Surrogate-model predictions

formula; case; method; energy released by the reaction La_B(+1) + Sn_B(+1) → La_B–Sn_B(+2) [eV]
cubic BN; Sn at a site normally held by B paired with La substituting for B at nearest-neighbour distance; ML-predicted HSE06; -0.18